Estimates from a network trained on simulations for materials that may not exist (not calculations)

| Formula | Space group | Case | Theory | Remark | Defect formation energy at the valence band maximum (q = +1) [eV] |
|---|---|---|---|---|---|
| monoclinic BiSbO4 (bismuth antimonate) | C2/c, monoclinic | N substituting for O (N_O), growth conditions most conducive to defect formation | ML-r2SCAN with HSE06 band edges | further charges may be stable | 2.1 |
| monoclinic MgZn5Se2S4 | C2, monoclinic | Al substituting for Zn (Al_Zn), growth conditions most conducive to defect formation | ML-r2SCAN+rVV10 with HSE06 band edges | further charges may be stable | -1.8 |
| CuGaS2 | P-4m2 | S on Ga's site, in the growth that favours it most | ML-r2SCAN with HSE06 band edges | further charges may be stable | 2.1 |
| orthorhombic Cu2CdPSe4 | Pmn21, orthorhombic | Se-site vacancy (V_Se), growth conditions most conducive to defect formation | ML-r2SCAN with HSE06 band edges | further charges may be stable | 1.6 |
| monoclinic RbKSiS3 | C2/m, monoclinic | O substituting for Rb (O_Rb), growth conditions most conducive to defect formation | ML-r2SCAN with HSE06 band edges | further charges may be stable | 1.2 |
| Bi3ScO6 | R-3 | Br on O's site, in the growth that favours it most | ML-r2SCAN with HSE06 band edges | further charges may be stable | 0.1 |
| monoclinic CrCd4SbTe3Se4 | C2, monoclinic | F substituting for Se (F_Se), growth conditions most conducive to defect formation | ML-r2SCAN+rVV10 with HSE06 band edges | further charges may be stable | 0.8 |
| Sr3In2O6 | I4/mmm | Sn on In's site, in the growth that favours it most | ML-r2SCAN with HSE06 band edges | further charges may be stable | -1.7 |
| monoclinic Li3Ni2NbO6 | C2/m, monoclinic | H interstitial (H_i), growth conditions most conducive to defect formation | ML-r2SCAN with HSE06 band edges | further charges may be stable | -1.3 |
| beta-lithium boronitride | - | H interstitial (H_i), growth conditions most conducive to defect formation | ML-r2SCAN with HSE06 band edges | further charges may be stable | -0.7 |
| orthorhombic SrPdS2 | Cmcm, orthorhombic | S interstitial (S_i), growth conditions most conducive to defect formation | ML-r2SCAN+rVV10 with HSE06 band edges | further charges may be stable | 0.8 |
| FeAs2 | Pnnm | Sb on As's site, in the growth that favours it most | ML-r2SCAN with HSE06 band edges | further charges may be stable | 0.2 |